Surrogate-model predictions

| Compound | Functional | Remark | Result |
|---|---|---|---|
| P63/mmc NiSb(10-10) on Pm-3m NdB6(111) | ML-r2SCAN+rVV10 | - | work of separation (WoS) 1.01 J/m^2 |
| Pd (001) on top of bismite-structured Bi2O3 (010) | ML-r2SCAN+rVV10 | this method failed a lab check: a work of adhesion's change between two substrates | interfacial cleavage energy 1.11 J/m^2 |
| CoSn (0001) [P6/mmm]/RuAl2 (001) [Fddd] interface | ML-r2SCAN+rVV10 | this method failed a lab check: work of separation | work of separation (WoS) 4.13 J/m^2 |
| Mo2C (101) [Pbcn]/HfS2 (0001) [P-3m1] interface | ML-r2SCAN+rVV10 | this method failed a lab check: work of separation | work of separation (WoS) 1.68 J/m^2 |
| MgCu2 (100) [Fd-3m]/Ag (111) [Fm-3m] interface | ML-r2SCAN+rVV10 | - | work of separation (WoS) 2.28 J/m^2 |
| TaB (010) [Cmcm]/ScNbO4 (010) [P2/c] interface | ML-r2SCAN+rVV10 | this method failed a lab check: work of separation | work of separation (WoS) 2.6 J/m^2 |
| NiB (110) [Cmcm]/Nb2C (100) [Pnma] interface | ML-r2SCAN+rVV10 | - | work of separation (WoS) 4.45 J/m^2 |
| Nb2Se (100) [C2/m]/Nb5N6 (0001) [P6_3/mcm] interface | ML-r2SCAN+rVV10 | - | work of separation (WoS) 1.72 J/m^2 |
| TiRu (110) [Pm-3m]/Bi2Sn2O7 (110) [Fd-3m] interface | ML-r2SCAN+rVV10 | this method failed a lab check: work of separation | work of separation (WoS) 2.52 J/m^2 |
| Co2AlSi2 (11-20) [P-3m1]/NbAs2 (20-1) [C2/m] interface | ML-r2SCAN+rVV10 | - | work of separation (WoS) 2.33 J/m^2 |
| W2B (001) [I4/mcm]/NiSb (10-10) [P6_3/mmc] interface | ML-r2SCAN+rVV10 | - | work of separation (WoS) 2.99 J/m^2 |
| Fm-3m VH2(111) on P63mc MoN(11-20) | ML-r2SCAN+rVV10 | - | work of separation (WoS) 2.91 J/m^2 |
| Fe3C (010) [Pnma]/NbB (001) [Cmcm] interface | ML-r2SCAN+rVV10 | - | work of separation (WoS) 5.24 J/m^2 |
| I4/m CsAgO(101) on F-43m ScPtSb(110) | ML-r2SCAN+rVV10 | - | work of separation (WoS) 0.88 J/m^2 |
| I41md TaAs(001) on P63/mcm Ta5N6(10-10) | ML-r2SCAN+rVV10 | - | work of separation (WoS) 4.04 J/m^2 |
| Ag (100) [Fm-3m]/GaN (100) [F-43m] interface | ML-r2SCAN+rVV10 | this method failed a lab check: work of separation | work of separation (WoS) 2.18 J/m^2 |